1. orthorhombic YHfVO6 (#19): ML-HSEsol formation energy -3.28 eV per atom
2. tetragonal Sc5Si3 (#140): ML-r²SCAN estimated band gap 0.00 eV
3. orthorhombic La2AuN (#63), neutral Au vacancy (V_{Au}), Au-rich: ML-r²SCAN formation energy 1.57 eV
4. hexagonal Fe (#194), dilute Mg impurity: ML-r²SCAN heat of solution from its element 0.91 eV
5. tetragonal MgZr2Ni (#99): ML-r²SCAN plasma frequency 3.94 eV
6. orthorhombic BaSrZrO5 (#19): ML-r²SCAN shear modulus 44.0 GPa
7. amorphous Sn71In20Si9 oxide: ML-r²SCAN with HSE06's shift (remark: a learned potential made the glass; this method failed a lab check) estimated Tauc gap 2.36 eV
8. orthorhombic Hf7Si8Ag8Mo (#63): ML-r²SCAN plasma frequency 2.60 eV
9. monoclinic FePt15Ni16 (#8): ML-r²SCAN bulk modulus 230 GPa
10. amorphous 67.5HfO2·19.2Ta2O5·13.2Al2O3: ML-r²SCAN+rVV10 (remark: a learned potential made the glass) formation energy -3.42 eV/atom
11. rhombohedral KDyO2 (#166), O vacancy (V_{O}): ML-HSE (remark: further charges may be stable; 4f levels left out) transition level above valence band (+1/0) 4.29 eV
12. rhombohedral CsICl2 (#166): ML-r²SCAN+rVV10 mean electron effective mass 1.12 electron masses
13. amorphous Al0.38Hf0.38Zr0.24O1.25N0.373: ML-r²SCAN with HSE06's shift (remark: a learned potential made the glass; this method failed a lab check) estimated Tauc gap 3.92 eV
14. orthorhombic BaGe5I12 (#25): ML-r²SCAN+rVV10 mean electron effective mass 0.40 electron masses
15. trigonal ordered K0.5Na1.5SeO3 (#147): ML-r²SCAN and HSE06 static dielectric constant 6.8
16. triclinic Cr2WF8 (#2): ML-HSE estimated band gap 1.91 eV